The (001) surface plane of Ba2Nb7O10 (I4/mmm, tetragonal) was studied in an ML model of the study of adsorption in HSE06 (starting from r2SCAN's structures), where its HSE06 adsorption energy of OH equals -1.36 eV.
Within an ML model of the study of adsorption in HSE06+D4 (starting from r2SCAN's structures), the (102) surface plane of Sc4Fe3Co (P4/nmm, tetragonal) is found to have an adsorption energy ΔE_H calculated with HSE06+D4 of -1.15 eV.
The (110) surface plane of OsIr3 (Pm-3m, cubic) was studied in ML-DFT (r2SCAN), where its ΔE_Cl* (r2SCAN) equals -1.51 eV.
The (110) surface plane of LaCu3In2 (Cmmm, orthorhombic) was studied in an ML model of the study of adsorption in HSE06 (starting from r2SCAN's structures), where its HSE06 adsorption energy of OH equals -1.41 eV.
Within ML-RPBE, the (001) surface plane of Ba4Cu5Zn (P2_1/m, monoclinic) is found to have a RPBE-calculated chlorine adsorption energy ΔE_Cl* of -2.68 eV.
Within ML-RPBE, the (001) surface plane of Si9Ni3Ag2Au4 (I4/mmm, tetragonal) is found to have a CO adsorption energy using the revised PBE functional of Hammer, Hansen and Nørskov of -0.13 eV.
The (010) surface of Cs2ZnTe2 (Ibam) was studied in an ML model of the study of adsorption in HSE06+D4 (starting from r2SCAN+rVV10's structures), where its adsorption energy ΔE_S calculated with HSE06+D4 equals 0.39 eV.
The (11-20) surface of Ti9C8 (R-3) was studied in ML-DFT (r2SCAN), where its H2O adsorption energy (r2SCAN) equals -1.29 eV.